Estimates, from a fitted model

# ML-estimated static dielectric constant; ML-estimated shear modulus [GPa]; ML-estimated band gap E_g [electronvolts]; ML-estimated microhardness [GPa]; ML-estimated bulk modulus [GPa]
Pd3LiBr7 7.4 8 1.54 1.2 18.5
Nd2Ti1.84V0.16O7 42.7 80 2.98 10 181
Ba0.95Sr0.05Ti2B2O8 24.5 52 3.47 7.6 94
Nb2CoSr3O9 31.9 72 2.39 9 151
Sr2Y0.9La0.1SbO6 16.2 72 4.18 7.3 142
YZn2S2(AsS4) 11.7 23 2.36 3.2 45.0
LaBa2AsS6 15.2 21 2.46 2.1 43.1
Ta3LaCa3O12 31.0 72 4.57 8 134
Co0.84Ni0.16Fe2O4 16.1 61 1.75 8 182
La2MnCoI6 10.9 10 2.10 1.3 22.2
HfMgLa2O6 24.9 80 5.44 9 145
NbPrBa2Te6 25.4 18 0.43 1.9 40.5
Cs0.94K0.06NdNb2O7 62 50 3.63 5.7 85
Ba2Tm0.1Yb0.9NbCe0.018O6.036 34.5 72 3.84 8 136
S0.2Te0.8 32.5 14 0.67 1.0 19.8
erbium orthoniobate (ErNbO4) 18.2 67 4.95 5.5 180
Cr2MnSrCs2O10 8.9 19 1.41 3.4 38.6
Ga3PrCa4O10 13.3 48 4.86 7.2 111
YbGdO3 20.8 71 4.27 9 150
SrSnGe3O9 (P-6c2) 8.5 42 4.66 6.0 103
TaKS3 39.1 18 1.12 1.8 34.2
AlTiNbS6 43.1 28 0.86 2.2 47.1
Zn2Ge3S8 (P4332) 11.1 26 2.40 3.3 55
DyGeTaO6 19.6 78 4.39 9 176